Surrogate-model predictions

At the ML-r2SCAN+rVV10 level, Fm3̄m CoSi₂(111) deposited on R3m NiS(101̄1) shows a work of separation of 1.97 J/m². At the ML-r2SCAN+rVV10 level, P2₁/m MoTe₂(001) deposited on P6̄m2 MoC(112̄0) shows a work of separation of 1.22 J/m². At the ML-r2SCAN+rVV10 level, Fm3̄m ErSb(100) deposited on R3̄m KLaS₂(101̄4) (remark: this method failed a lab check: work of separation) shows a work of separation of 0.97 J/m². At the ML-r2SCAN+rVV10 level, P4₂/mnm MgTa₂O₆(100) deposited on Fm3̄m BaSe(100) shows a work of separation of 0.71 J/m². According to ML-r2SCAN+rVV10, Fm3̄m Rh(111) deposited on P6₃/mmc Ta₂AlC(0001) has a work of separation of 6.38 J/m². According to ML-r2SCAN+rVV10, Fm3̄m Al(111) deposited on R3̄m Th₃N₄(0001) (remark: this method failed a lab check: work of separation) has a work of separation of 1.38 J/m². At the ML-r2SCAN+rVV10 level, Pnma K₂SO₄(100) deposited on P3̄m1 Pr₂O₃(0001) shows a work of separation of 0.49 J/m². At the ML-r2SCAN+rVV10 level, the Ir(111)/Ti-terminated Ti₂AlC(0001) (211 MAX structure) interface (remark: this method has passed no lab check, and failed one on pairs that react) shows a work of separation of 6.23 J/m². At the ML-r2SCAN+rVV10 level, Fm3̄m HfB₁₂(110) deposited on I4̄2d CuGaS₂(110) (remark: this method failed a lab check: work of separation) shows a work of separation of 2.33 J/m². According to ML-r2SCAN+rVV10, P6₃/mmc Ti(101̄0) deposited on Pnma MoGe₂(100) has a work of separation of 4.26 J/m². At the ML-r2SCAN+rVV10 level, Pnma Cr3C2(001) on Fdd2 Y3Ge5(011) shows a work of separation of 3.37 J/m². At the ML-r2SCAN+rVV10 level, P3̄m1 Ni₂In₃(101̄0) deposited on P6₃/mmc Ti(101̄1) shows a work of separation of 3.84 J/m². According to ML-r2SCAN+rVV10, Fm3̄m InTe(110) deposited on P2₁/c MoO₂(101̄) has a work of separation of 0.55 J/m². According to ML-r2SCAN+rVV10, Fm3̄m MgO(100) deposited on P1̄ Nb₂Se₉(001) has a work of separation of 0.26 J/m². At the ML-r2SCAN+rVV10 level, P63/mmc Li3P(0001) on P63mc CdSe(0001)A shows a work of separation of 1.14 J/m². At the ML-r2SCAN+rVV10 level, P3̄1m Ta₂N(0001) deposited on P4₂/mnm IrO₂(110) shows a work of separation of 5.35 J/m².